Output of a DFT surrogate for known or invented materials

Bi2O16SiSr2Te3 (P-4, no. 81), fluorine at the oxygen position (FO) by an ML model of the study of a defect (r2SCAN+rVV10, against HSE06's band edges, with one trapped carrier's self-interaction removed) (remark: further charges may be stable) => ΔHf of the defect at EF = E_VBM + Eg/2 in its most favorable growth limit 0.41 eV
BeC2MgSi (P3m1, no. 156), chromium at the carbon position (CrC), in the growth that favours it most by ML-r2SCAN with HSE06 band edges (remark: further charges may be stable) => defect formation energy at mid-gap 4.03 eV
NaS2Y (R-3m, no. 166), sodium interstitial (Na_i), in the growth that favours it most by ML-r2SCAN with HSE06 band edges (remark: further charges may be stable) => defect formation energy at mid-gap -0.08 eV
Al2O7Si2 (C2/c, no. 15), nitrogen at the oxygen position (NO), in the growth that favours it most by ML-r2SCAN with HSE06 band edges (remark: further charges may be stable) => defect formation energy at mid-gap 1.88 eV
AsS (Pbcn), interstitial H, in the growth that favours it most by ML-r2SCAN+rVV10 with HSE06 band edges (remark: further charges may be stable) => defect formation energy at mid-gap 1.25 eV
Al2InSb3 (Cc, no. 9), beryllium at the aluminum position (BeAl), in the growth that favours it most by ML-r2SCAN+rVV10 with HSE06 band edges (remark: further charges may be stable) => defect formation energy at mid-gap -0.04 eV
AlGa7Sb8 (F-43m, no. 216), magnesium at the gallium position (MgGa), in the growth that favours it most by ML-r2SCAN+rVV10 with HSE06 band edges (remark: further charges may be stable) => defect formation energy at mid-gap 0.33 eV
AlCrIn3Ga3Cu2Se8 (C2), Ga vacancy, in the growth that favours it most by ML-r2SCAN with HSE06 band edges (remark: further charges may be stable) => defect formation energy at mid-gap 1.51 eV
MgHg2Zn2Te5 (I-4m2), Zn vacancy, in the growth that favours it most by ML-r2SCAN+rVV10 with HSE06 band edges (remark: further charges may be stable) => defect formation energy at mid-gap 0.73 eV
CO6Si2 (P4122, no. 91), carbon-on-oxygen antisite (CO), in the growth that favours it most by ML-r2SCAN with HSE06 band edges (remark: further charges may be stable) => defect formation energy at mid-gap 5.28 eV
Cr5S8Tl (C2/m, no. 12), thallium-on-sulfur antisite (TlS), in the growth that favours it most by ML-r2SCAN with HSE06 band edges (remark: further charges may be stable) => defect formation energy at mid-gap 2.40 eV
Se3Y2 (Fddd, no. 70), zinc at the yttrium position (ZnY), in the growth that favours it most by ML-r2SCAN+rVV10 with HSE06 band edges (remark: further charges may be stable) => defect formation energy at mid-gap 1.22 eV
BeSe (F-43m), interstitial Se, in the growth that favours it most by ML-r2SCAN with HSE06 band edges (remark: further charges may be stable) => defect formation energy at mid-gap 4.20 eV
CdSe4Zn3 (Pmn21, no. 31), interstitial hydrogen atom (H_i) by an ML model of the study of a defect (r2SCAN, against HSE06's band edges) (remark: further charges may be stable) => ΔHf of the defect at EF = E_VBM + Eg/2 in its most favorable growth limit 1.87 eV
CdGeLi2Se2Te2 (C2, no. 5), interstitial sodium atom (Na_i) by an ML model of the study of a defect (r2SCAN+rVV10, against HSE06's band edges) (remark: further charges may be stable) => ΔHf of the defect at EF = E_VBM + Eg/2 in its most favorable growth limit 0.75 eV
CdTe2Zn (Cmmm, no. 65), europium at the zinc position (EuZn), in the growth that favours it most by ML-r2SCAN+rVV10 with HSE06 band edges (remark: further charges may be stable) => defect formation energy at mid-gap 1.48 eV
BeSiN2 (Pna21), interstitial Si, in the growth that favours it most by ML-r2SCAN with HSE06 band edges (remark: further charges may be stable) => defect formation energy at mid-gap 8.57 eV
As3Cd2Ge2P (C2, no. 5), interstitial hydrogen atom (H_i), in the growth that favours it most by ML-r2SCAN+rVV10 with HSE06 band edges (remark: further charges may be stable) => defect formation energy at mid-gap 1.31 eV
CuCrZrS4 (P4122), Cu on Zr's site, in the growth that favours it most by ML-r2SCAN with HSE06 band edges (remark: further charges may be stable) => defect formation energy at mid-gap 1.37 eV
Al2MgN4Si (Pmn21, no. 31), ruthenium at the magnesium position (RuMg) by an ML model of the study of a defect (r2SCAN, against HSE06's band edges) (remark: further charges may be stable) => ΔHf of the defect at EF = E_VBM + Eg/2 in its most favorable growth limit 3.65 eV
BaMgS4Si (P21/m, no. 11), chlorine at the sulfur position (ClS) by an ML model of the study of a defect (r2SCAN, against HSE06's band edges, with one trapped carrier's self-interaction removed) (remark: further charges may be stable) => ΔHf of the defect at EF = E_VBM + Eg/2 in its most favorable growth limit 1.05 eV
Ba2O4Sn (Pbam, no. 55), vanadium at the tin position, in the growth that favours it most by ML-r2SCAN with HSE06 band edges (remark: further charges may be stable) => defect formation energy at mid-gap 0.47 eV
SnTe3O8 (Ia-3), N on O's site, in the growth that favours it most by ML-r2SCAN with HSE06 band edges (remark: further charges may be stable) => defect formation energy at mid-gap 3.22 eV
AgCuGaInTe4 (I-4, no. 82), magnesium at the indium position (MgIn), in the growth that favours it most by ML-r2SCAN+rVV10 with HSE06 band edges (remark: further charges may be stable) => defect formation energy at mid-gap 0.08 eV
Ga7AlO12 (P-1), interstitial Cl by an ML model of the study of a defect (r2SCAN, against HSE06's band edges) (remark: further charges may be stable) => ΔHf of the defect at EF = E_VBM + Eg/2 in its most favorable growth limit 5.52 eV
Sn5Se2S3O5 (P42/m), interstitial O, in the growth that favours it most by ML-r2SCAN with HSE06 band edges (remark: further charges may be stable) => defect formation energy at mid-gap 1.58 eV
Ag2BiInS4 (P2/c, no. 13), indium-on-sulfur antisite (InS), in the growth that favours it most by ML-r2SCAN with HSE06 band edges (remark: further charges may be stable) => defect formation energy at mid-gap 2.31 eV
AsCaLi (F-43m, no. 216), calcium-on-lithium antisite (CaLi), in the growth that favours it most by ML-r2SCAN+rVV10 with HSE06 band edges (remark: further charges may be stable) => defect formation energy at mid-gap 0.30 eV
Ga2GeO5 (Pbcm, no. 57), germanium-site vacancy (VGe), in the growth that favours it most by ML-r2SCAN with HSE06 band edges (remark: further charges may be stable) => defect formation energy at mid-gap 6.31 eV
Cu2CdSnSeO3 (Cm), interstitial N by an ML model of the study of a defect (r2SCAN, against HSE06's band edges) (remark: further charges may be stable) => ΔHf of the defect at EF = E_VBM + Eg/2 in its most favorable growth limit 3.76 eV
Ca7CuLu14PrS30 (P-1, no. 2), sulfur-on-lutetium antisite (SLu), in the growth that favours it most by ML-r2SCAN+rVV10 with HSE06 band edges (remark: further charges may be stable) => defect formation energy at mid-gap 2.06 eV
MoS2 (P63/mmc, no. 194), neodymium at the molybdenum position (NdMo), in the growth that favours it most by ML-r2SCAN+rVV10 with HSE06 band edges (remark: further charges may be stable) => defect formation energy at mid-gap 4.71 eV